the β-AlₓIn₁₋ₓGaO₃ (x = 0.75)/β-(AlₓGa₁₋ₓ)₂O₃ (x = 0.75) heterojunction on β-Ga₂O₃(2̄01) was studied in an ML model of a dielectric-dependent hybrid + spin-orbit coupling (remark: this method failed a lab check), where its valence band offset (first layer relative to the second layer) equals 0.42 eV.

glassy Al₀.₇Sc₀.₁₈Nb₀.₁₂O₁.₆₂ was studied in ML-r2SCAN+rVV10 (remark: a learned potential made the glass), where its E equals 143 GPa.

The (100) surface of Ge1 O7 Sb2 (P2₁/c, monoclinic) was studied in ML-DFT-r2SCAN, where its surface energy per unit area equals 1.16 J m-2.

Within ML-r2SCAN with HSE06's shift, glassy Zr₀.₄₃Si₀.₃₆Ta₀.₂₁O₂.₁ (remark: a learned potential made the glass; this method failed a lab check) is found to have a predicted Tauc gap of 5.16 eV.

Within ML-RPBE, the (001) surface of Ba6 Cu11 Ir1 O24 Y3 (Pmmm, orthorhombic) is found to have a carbon adsorption energy calculated with the RPBE functional of 3.73 eV.

the InAs₁₋ₓPₓ (x = 0.8125)/In₀.₃₁₂₅Al₀.₆₈₇₅As₀.₈₇₅Sb₀.₁₂₅ heterojunction on InP(001) was studied in ML-HSE06 + spin-orbit coupling (remark: this method failed a lab check), where its valence band offset (first layer relative to the second layer) equals -0.17 eV.

Within ML-DFT-r2SCAN, a-SiO₂/(Nb,Te)O_x/a-HfO₂ (Nb:Te = 75:25 in the interlayer) (remark: a learned potential made the glass; this method failed a lab check; the HfO2 is largely crystalline) is found to have a threshold voltage shift of -0.476 V.

Hf1 In2 Mg1 O6 (R3, rhombohedral) was studied in ML-DFT-r2SCAN, where its conduction-band effective mass equals 0.34 mₑ.

Bi1 Cd2 Cu1 K1 Sr1 (P2₁/m, monoclinic) was studied in ML-r2SCAN+rVV10, where its shear modulus equals 14.7 GPa.

the CrSb(101̄0) [P6₃/mmc]/HfN(100) [Fm3̄m] interface was studied in ML-r2SCAN+rVV10 (remark: this method failed a lab check), where its separation work equals 1.67 J m-2.

Within ML-r2SCAN with HSE06 band edges, LaB6 on InAs(110) (remark: this method failed a lab check) is found to have an n-type Schottky barrier height of -0.47 eV.

Al9 C9 Cr12 Ge2 La1 Y7 (Pmmn, orthorhombic) was studied in ML-DFT-r2SCAN, where its bulk modulus B_0 equals 115 GPa.

Al with Li in solid solution (550 K) was studied in ML-DFT-r2SCAN, where its grain boundary segregation free energy equals -0.22 eV.

Within ML-G0W0 with spin-orbit coupling, Mg2 Si1 Te4 (Imma, orthorhombic) is found to have a predicted E_g of 0.94 eV.

C5 Ta4 Zr2 (C2/m, monoclinic) was studied in ML-DFT-r2SCAN, where its formation energy from the elements equals -0.83 eV atom⁻¹.

Within ML-DFT-r2SCAN, Ge6 Zn5 Zr1 (Cmmm, orthorhombic) is found to have a plasma energy of 5.19 eV.